Estimated by a model fitted to DFT

## PtAl (100)/Mo2N (001)
ML-estimated r2SCAN+rVV10 results
work of separation W_sep: 2.8 J/m2

## Mo3Si (100)/tetragonal MoO2 (100)
ML-estimated r2SCAN+rVV10 results
work of separation W_sep: 2.9 J/m2

## FeNi3 (110)/Ag (100)
ML-estimated r2SCAN+rVV10 results
work of separation W_sep: 2.7 J/m2

## VIr3 (100)/HfGe2 (021)
ML-estimated r2SCAN+rVV10 results
work of separation W_sep: 4.1 J/m2

## Ce (001) bonded to wolframite-structured MgWO4 (−111)
ML-estimated r2SCAN+rVV10 results
remark: this method failed a lab check: a work of adhesion's change between two substrates
work of separation W_sep: 2.2 J/m2

## AlGaAs2 (100) [zincblende (110)]/Sr2SnS4 (010)
ML-estimated r2SCAN+rVV10 results
work of separation W_sep: 0.9 J/m2

## Al (001) bonded to X1 oxyorthosilicate-structured La2SiO5 (100)
ML-estimated r2SCAN+rVV10 results
remark: this method failed a lab check: a work of adhesion's change between two substrates
work of separation W_sep: 0.9 J/m2

## Fm-3m Ir(111) on R-3m RbHoSe2(10-14)
ML-estimated r2SCAN+rVV10 results
remark: this method failed a lab check: work of separation
work of separation W_sep: 1.4 J/m2